| Compound | Space group | System | Theory | Remark | Result |
|---|---|---|---|---|---|
| orthorhombic O15P3TaV2 | P2_12_12_1, no. 19 | - | ML-r2SCAN meta-GGA | - | shear modulus 42 GPa |
| Ni2Rh2Ir | R-3m | Ir and Rh on each other's sites, charge: 0 | ML-r2SCAN meta-GGA | - | formation energy of a pair of neighbouring anti-site defects -0.1 eV |
| monoclinic Au3Hf2Ho2 | P2_1/c, no. 14 | (100) facet | an ML model of the study of adsorption in HSE06+D4 (starting from r2SCAN's structures) | - | CO adsorption energy (HSE06+D4) -2.4 eV |
| Hf3Ti2C | P63/mmc | neutral C vacancy, C-rich | ML-r2SCAN meta-GGA | - | energy of formation 2.6 eV |
| InGaO3 | Pnma | (210) surface | ML-r2SCAN meta-GGA | - | ionisation energy 7.0 eV |
| InSb (100)/InAs (100) | - | - | ML-r2SCAN+rVV10 | this method failed a lab check | work of separation (WoS) 2.0 J/m2 |
| tetragonal HgLi2SnTe4 | I-4, no. 82 | - | ML-r2SCAN meta-GGA | - | isotope-pure κ_ph at T = 300 K, averaged over directions (BTE, r2SCAN) 1.3 W/mK |
| rhombohedral LaSr2Zn9 | R-3m, no. 166 | (10-11) facet | ML-RPBE | - | CO adsorption energy (RPBE) -0.8 eV |
| orthorhombic GaHO2 | Pmn2_1, no. 31 | (110) facet | ML-r2SCAN+rVV10 | - | ionisation energy 6.7 eV |
| hexagonal InNSc2 | P6_3/mmc, no. 194 | v_Sc⁰, Sc-rich conditions | ML-r2SCAN meta-GGA | - | energy of formation 3.5 eV |
| glassy gallium-germanium-antimony-selenium (26 at.% Ga, 50 at.% Ge, 10 at.% Sb and 14 at.% Se) | - | - | an ML model of a learned potential | - | mass per unit volume 5.0 g/cm^3 |
| amorphous Ti33La28Si24Ta15 oxide | - | - | an ML model of a learned potential | - | mass per unit volume 5.1 g/cm^3 |
| glassy Ta20.5Na9.7Hf4.5O65.2 | - | - | ML-r2SCAN meta-GGA | a learned potential made the glass | static relative permittivity 16 |
| GaSb/Al0.625Ga0.375As0.5Sb0.5 on InP(110) | - | - | ML-HSE06 + SOC | this method failed a lab check | conduction band discontinuity ΔE_c (positive if higher in the second layer) 0.2 eV |
| ThP (100)/Ti2GaC (0001) | - | - | ML-r2SCAN+rVV10 | this method failed a lab check | work of separation (WoS) 2.8 J/m2 |
| orthorhombic CuGaS2 | Pna2_1, no. 33 | - | ML-r2SCAN meta-GGA | - | m_h* 1.1 m₀ |
| Al(111) on Li2O(111) (antifluorite structure) | - | - | ML-r2SCAN+rVV10 | this method failed a lab check | interfacial cleavage energy 0.4 J/m2 |
| tetragonal BeMg3S4 | I-42m, no. 121 | vacancy-mediated Mg self-diffusion, ion charge: 2, path: the easiest | ML-r2SCAN on a learned potential's paths | - | migration energy 0.7 eV |
| LaPt5 in contact with SiGe (110) | - | - | ML-r2SCAN with HSE06 band edges | this method failed a lab check | Schottky barrier height for electrons 0.8 eV |
| tetragonal CuSe4TaTe2 | P-42m, no. 111 | (100) facet | ML-r2SCAN+rVV10 | - | ionisation energy 4.8 eV |
| hexagonal Au3S4Ta | P6_2, no. 171 | - | ML-r2SCAN meta-GGA | - | shear modulus 11 GPa |
| monoclinic Cl6HgOs | C2/c, no. 15 | - | ML-r2SCAN+rVV10 | - | estimated band-gap energy 0.6 eV |
| tetragonal Ca19Mg | P4/mmm, no. 123 | - | ML-r2SCAN meta-GGA | - | shear modulus 9 GPa |
| Ga0.5In0.5P–MgTe0.25Se0.75 heterointerface (substrate: InP(001)) | - | - | ML-HSE06 + SOC | this method failed a lab check | conduction band discontinuity ΔE_c (positive if higher in the second layer) 0.6 eV |
| CuMn4O5 | C2/m | (10-2) surface | ML-r2SCAN+U | - | ionisation energy 4.2 eV |
| trigonal B6MgRh3W2 | P-3m1, no. 164 | (0001) facet | ML-r2SCAN meta-GGA | - | WF 4.0 eV |
| TiO2 (101) (I4_1/amd) with a Pt (111) overlayer | - | - | ML-r2SCAN+rVV10 with HSE06 band edges | this method failed a lab check | Schottky barrier height for electrons 0.5 eV |
| ZnAl2S4 (100)/tetragonal BaTiO3 (110) heterojunction | - | - | ML-r2SCAN+rVV10 with HSE06 band edges | - | valence band discontinuity ΔE_v (positive if higher in the film) 1.3 eV |
| rhombohedral Li2Nb2O9Te | R3c, no. 161 | (11-20) facet | ML-r2SCAN meta-GGA | - | ionisation energy 7.9 eV |
| Fm-3m Mg2Ge(110) on I-43d Sc4C3(100) | - | - | ML-r2SCAN+rVV10 with HSE06 band edges | - | valence band discontinuity ΔE_v (positive if higher in the film) -0.1 eV |
| monoclinic VH17C8BrN | P2_1, no. 4 | - | ML-r2SCAN meta-GGA | - | ε_∞ (r2SCAN) 2.8 |
| KYS2 (0001) with a TaSe3 (001) overlayer | - | - | ML-r2SCAN+rVV10 with HSE06 band edges | this method failed a lab check | Schottky barrier height for electrons 2.9 eV |